Estimates for ideal, clean interfaces

La₃TaO₇(110) with an AlB2-type YSi₂(112̄0) overlayer was studied in ML-estimated r²SCAN+rVV10 (remark: this method failed a lab check: work of separation), where its work of separation per unit area equals 1.11 J m⁻².

Within ML-estimated r²SCAN+rVV10, RbTbS₂(101̄4) with a TaN(112̄0) [P6̄2m] overlayer (remark: this method failed a lab check: work of separation) is found to have a work of separation per unit area of 0.64 J m⁻².

P63/mmc MnBi(10-10) on F-43m AlSb(100) was studied in ML-estimated r²SCAN+rVV10 (remark: this method failed a lab check: work of separation), where its work of separation per unit area equals 1.16 J m⁻².

P63/m Ti3Se4(10-10) on Pnma YAlO3(100) was studied in ML-estimated r²SCAN+rVV10 (remark: this method failed a lab check: work of separation), where its work of separation per unit area equals 1.49 J m⁻².